Surrogate-model predictions

ML-estimated r²SCAN+rVV10 run on In(101) on SnO2(110) (rutile structure) (remark: this method failed a lab check: a work of adhesion's change between two substrates) finished: work of separation = 1.29 J/m²
ML-estimated r²SCAN+rVV10 run on Fm-3m Au(100) on P4/nmm CaHCl(001) (remark: this method failed a lab check: work of separation) finished: work of separation = 0.37 J/m²
ML-estimated r²SCAN+rVV10 run on CuAu (110) (P4/mmm) on Ti5Si4 (001) (P41212) finished: work of separation = 3.24 J/m²
ML-estimated r²SCAN+rVV10 run on PrCd (111) (Pm-3m) on FeAl3Si2 (110) (Pbcn) finished: work of separation = 2.41 J/m²